Surrogate-model predictions

When an YPd3(111) (Pm-3m)/NiB(010) (Cmcm) junction is calculated with ML-estimated r2SCAN+rVV10, the interface separation energy is 2.91 J m-2.

We ran ML-estimated r2SCAN+rVV10 on a Pt3Si(11-1) (C2/m)/YP(100) (Fm-3m) junction and found that its interface separation energy is 2.17 J m-2.

We ran ML-estimated r2SCAN+rVV10 on a MgH2(100) (P42/mnm)/Cu2CdGeTe4(001) (I-42m) junction and found that its interface separation energy is 0.66 J m-2.

We ran ML-estimated r2SCAN+rVV10 on Zn(0001)/tugarinovite-structured WO2(100) (remark: this method has passed no lab check, and failed one on pairs that react) and found that its work of interfacial separation per unit area is 0.79 J m-2.

When Fd-3m SrPd2(110) on Pm-3m PrCd(110) is calculated with ML-estimated r2SCAN+rVV10, the interface separation energy is 2.5 J m-2.

When a ScB12(110) (Fm-3m)/HfB2(10-11) (P6/mmm) junction is calculated with ML-estimated r2SCAN+rVV10, the interface separation energy is 3.89 J m-2.

When a PdCu3(111) (Pm-3m)/MgV2O6(10-1) (C2/m) junction is calculated with ML-estimated r2SCAN+rVV10 (remark: this method failed a lab check: work of separation), the interface separation energy is 1.02 J m-2.

When a SrZnF4(001) (I41/a)/Rh2O3(100) (Pbcn) junction is calculated with ML-estimated r2SCAN+rVV10, the interface separation energy is 1.7 J m-2.

We ran ML-estimated r2SCAN+rVV10 on Fm-3m HoAs(100) on I4/mmm MoSi2(001) and found that its interface separation energy is 1.61 J m-2.

When Pt(001)/molybdenum disilicide-structured WSi2(110) is calculated with ML-estimated r2SCAN+rVV10 (remark: this method has passed no lab check, and failed one on pairs that react), the work of interfacial separation per unit area is 4.81 J m-2.

When a Be(0001) (P63/mmc)/Pt2Ge(10-11) (P-62m) junction is calculated with ML-estimated r2SCAN+rVV10, the interface separation energy is 3.28 J m-2.

When a HfO2(001) (P42/nmc)/Rb2PtCl6(100) (Fm-3m) junction is calculated with ML-estimated r2SCAN+rVV10, the interface separation energy is 0.23 J m-2.

When a CrB(010) (Cmcm)/MoP(10-11) (P-6m2) junction is calculated with ML-estimated r2SCAN+rVV10, the interface separation energy is 4.53 J m-2.

We ran ML-estimated r2SCAN+rVV10 on a BaZrO3(100) (Pm-3m)/BiOI(001) (P4/nmm) junction and found that its interface separation energy is 0.43 J m-2.

We ran ML-estimated r2SCAN+rVV10 on a ZrC(100) (Fm-3m)/ZrPtGe(001) (Pnma) junction and found that its interface separation energy is 2.89 J m-2.

When P63mc CdS(10-10) on R-3m BaGeF6(11-20) is calculated with ML-estimated r2SCAN+rVV10, the interface separation energy is 0.31 J m-2.